Calculated results with some random noise added

Q: What does approximate HSE06 give for a pair made of a substitutional Sn impurity at the Hf site and a substitutional S impurity at the O site in monoclinic HfO₂ (remark: a level of S_O–Sn_Hf may be missing)?
A: The (4+/2+) CTL below the CBM is 4.17 eV.

Task: estimate the approximate r²SCAN result for diffusion of interstitial Fe in ordered crystalline InGaZnO₄ (2+ charge state, unpaired electrons: 4).
Answer: energy barrier for migration along [0 1 0] 0.71 eV

Task: estimate the approximate HSE06 result for a pair made of H at an interstitial site and a substitutional Pd dopant in Si.
Answer: binding energy Eb ((Pd_Si-Hᵢ) (q = +1) from Pd_Si (q = 0) + Hᵢ (q = +1), energy released on pairing) 1.2 eV

Q: What does approximate HSE06 give for a pair made of a substitutional N impurity at the O site and a substitutional N impurity at the O site in rutile SnO₂?
A: The binding energy Eb ((N_O-N_O) (q = +2) from N_O (q = 0) + N_O (q = +2), energy released on pairing) is 2.76 eV.

Task: estimate the approximate HSE06 result for a pair made of a substitutional F impurity at the O site and a substitutional F impurity at the O site in α-SnO.
Answer: binding energy Eb (neutral pair from neutral constituents, energy released on pairing) -0.25 eV

Task: estimate the approximate HSE06 result for Al on Zr's site next to W on Hf's site in HfZrO4 (Pc) (an ordered alloy).
Answer: (2-/3-) CTL above the VBM 4.86 eV

Q: What does approximate HSE06 give for a pair made of a missing Zr atom and a substitutional Cl impurity at the O site in monoclinic ZrO₂ (P2₁/c, no. 14) (remark: Cl_O–v_Zr can rearrange into a lower defect; the host may rearrange around v_Zr(-2); v_Zr can rearrange into a lower defect)?
A: The binding energy Eb ((Cl_O-v_Zr) (q = -1) from Cl_O (q = +1) + v_Zr (q = -2), energy released on pairing) is 3.49 eV.

Task: estimate the approximate HSE06 result for a pair made of a substitutional N dopant and a substitutional Be dopant in cubic C (Fd3̄m, no. 227).
Answer: binding energy Eb ((Be_C-N_C) (q = +1) from Be_C (q = 0) + N_C (q = +1), energy released on pairing) 2.79 eV

Q: What does approximate HSE06 give for F on O's site next to a vacancy of Si in Si2N2O (Cmc21) (remark: the host may rearrange around F_O–v_Si(0); v_Si can rearrange into a lower defect)?
A: The binding energy Eb ((F_O-v_Si) (q = 0) from F_O (q = +1) + v_Si (q = -1), energy released on pairing) is 3.75 eV.

Q: What does approximate HSE06 give for Mo on W's site next to a vacancy of W in 2H-WSe2 (P63/mmc) (remark: at or just beyond a band edge in HSE06)?
A: The (+/0) CTL above the VBM is 0.08 eV.

Task: estimate the approximate HSE06 result for a pair made of a substitutional Zn impurity at the Al site and a substitutional F impurity at the O site in sapphire (Al₂O₃).
Answer: binding energy Eb (EF = Ev + Eg/2, energy released on pairing) 1.05 eV

Q: What does approximate HSE06 give for a vacancy of O next to interstitial H in rutile GeO2 (P42/mnm) (remark: the atom fills the vacancy; at or just beyond a band edge in HSE06)?
A: The (+/-) CTL above the VBM is 3.69 eV.

Task: estimate the approximate r²SCAN result for diffusion of interstitial He in rhombohedral LiTaO₃ (neutral charge state).
Answer: migration barrier for 3D diffusion 1.26 eV

Task: estimate the approximate HSE06 result for F on O's site next to Hf on Ga's site in beta-Ga2O3 (C2/m) (remark: F_O–Hf_Ga(0) has rearranged away from the named sites; at or just beyond a band edge in HSE06).
Answer: (2+/0) CTL below the CBM 0.14 eV

Task: estimate the approximate HSE06 result for a pair made of H at an interstitial site and a missing O atom in rutile TiO₂ (P4₂/mnm, no. 136) (remark: sensitive to the host's soft mode; v_O–H_i(+3) may not be converged; the atom fills the vacancy).
Answer: (3+/+) CTL above the VBM 2.7 eV

Task: estimate the approximate HSE06 result for a pair made of a Si antisite on the Hf site and a substitutional F impurity at the O site in hafnon (HfSiO₄).
Answer: (2+/+) CTL below the CBM 6.46 eV

Task: estimate the approximate HSE06 result for F on N's site next to Mg on Ga's site in wurtzite GaN (P63mc).
Answer: (+/-) CTL above the VBM 3.26 eV

Q: What does approximate r²SCAN give for migration of the Mn_Ni–v_Ni pair in orthorhombic NiSi?
A: The migration barrier for 3D diffusion is 2.82 eV.

Task: estimate the approximate HSE06 result for Mg on Cu's site next to a vacancy of O in Cu2O (Pn-3m) (remark: Mg_Cu–v_O(0) has rearranged away from the named sites).
Answer: binding energy Eb (neutral pair from neutral constituents, energy released on pairing) 0.97 eV

Task: estimate the approximate HSE06 result for diffusion of interstitial Pt in ordered zinc-blende SiGe (neutral charge state).
Answer: migration barrier for 3D diffusion 0.15 eV

Task: estimate the approximate HSE06 result for a pair made of a missing As atom and a substitutional N impurity at the As site in GaAs (remark: N_As–v_As can rearrange into a lower defect).
Answer: (3+/+) CTL above the VBM 0.07 eV

Task: estimate the approximate HSE06 result for a pair made of a missing Si atom and a substitutional Cl impurity at the C site in 4H-SiC (remark: v_Si can rearrange into a lower defect).
Answer: binding energy Eb ((Cl_C-v_Si) (q = +2) from Cl_C (q = +3) + v_Si (q = -1), energy released on pairing) 4.61 eV

Q: What does approximate HSE06 give for a pair made of a missing N atom and a substitutional O impurity at the N site in AlN?
A: The (2+/+) CTL above the VBM is 4.03 eV.

Q: What does approximate HSE06 give for a pair made of a missing O atom and a substitutional Hf impurity at the Si site in quartz (SiO₂) (P3₂21, no. 154)?
A: The (0/-) CTL below the CBM is 0.95 eV.